| Compound | Space group | System | Functional | Remark | Result |
|---|---|---|---|---|---|
| triclinic V₂O₉ | P-1 | - | ML-r²SCAN and r²SCAN+rVV10 | - | optical dielectric constant 4.2 |
| monoclinic YIn₃O₆ | C2 | - | ML-r²SCAN | - | optical dielectric constant calculated with r2SCAN 4.2 |
| CaGe2O5 | P-1 | Ag on Ca's site, in the growth that favours it most | ML-r²SCAN with HSE06 band edges | further charges may be stable | midgap formation energy 1.1 eV |
| hexagonal Si₁₃As₉ | P-6m2 | - | ML-HSEsol | without LO-TO splitting | highest optical phonon frequency at Γ 547 1/cm |
| monoclinic Ca₅Cu₁₄Ag₂Ir₂ | Cm | - | ML-r²SCAN | - | shear modulus 36 GPa |
| orthorhombic Sr₄Al₄Cd₃S₁₃ | Pnnn | vacant Al site, at the chemical potential limit most favorable to the defect | ML-r²SCAN with HSE06 band edges | further charges may be stable | midgap formation energy 1.8 eV |
| tetragonal SrWO₄(001) with a cubic PbS(100) overlayer | - | - | ML-r²SCAN+rVV10 with HSE06 band edges | - | valence band lineup (PbS measured from SrWO₄) 3.8 eV |
| cubic ScPt₃(111)/tetragonal CuGaSe₂(110) interface | - | - | ML-r²SCAN+rVV10 | this method failed a lab check | work of separation 1.9 J/m² |
| AlGeBi | Pmm2 | (010) surface | ML-r²SCAN+rVV10 | - | surface energy γ 0.6 J/m² |
| (-111) triclinic C₁₃H₁₆N₂O₅ surface | P-1 | - | ML-r²SCAN+rVV10 | - | valence band maximum below the vacuum level 5.6 eV |
| amorphous Ge14Si10Ga3Te73 | - | - | ML-r²SCAN with HSE06's shift | a learned potential made the glass; this method failed a lab check | estimated Tauc optical gap 0.7 eV |
| In0.25Ga0.75As/In0.1875Ga0.8125As0.75Sb0.25 on GaAs(001) | - | - | ML-HSE06 + spin-orbit coupling | this method failed a lab check | valence band lineup (In₀.₂₅Ga₀.₇₅As measured from In₀.₁₈₇₅Ga₀.₈₁₂₅As₀.₇₅Sb₀.₂₅) -0.4 eV |
| F solute in Al at 550 K | - | - | ML-r²SCAN | - | Gibbs free energy of grain boundary segregation -0.8 eV |
| monoclinic TlBaAsS₄ | P2₁/m | at a temperature of 300 K | ML-r²SCAN+rVV10 | - | lattice thermal conductivity without isotope scattering 0.5 W/m·K |
| bilayer NiPS3 | - | - | ML-r²SCAN+rVV10 | this method failed a lab check | work of separation 0.28 J/m² |
| Tl2F5 | P1 | - | ML-r²SCAN | - | bulk modulus B_0 42 GPa |